# Predictions of a model fitted to DFT for materials that may not exist

With ML-r²SCAN, we obtain for Fe4Ni5In10 (No. 147) a bulk modulus of 103 GPa.

Calculations on ScPt2Si2 (No. 129) with ML-r²SCAN yield a bulk modulus of 173 GPa.

Calculations on Sr2SbNb4O9 (No. 139) with ML-r2SCAN+rVV10 yield a bulk modulus of 153 GPa.

With ML-r²SCAN, we obtain for ScAl3SiO8 (No. 43) a bulk modulus of 177 GPa.

With ML-r²SCAN, we obtain for HfAl4Sn8Sb2As6 (P2221) a bulk modulus of 55 GPa.

With ML-r²SCAN, we obtain for Sc3Cu3Zn8 (Immm) a bulk modulus of 99 GPa.

With ML-r²SCAN, we obtain for YPbSbO6 (P312) a bulk modulus of 142 GPa.

With ML-r²SCAN, we obtain for Ca2ZrF8 (No. 131) a bulk modulus of 87 GPa.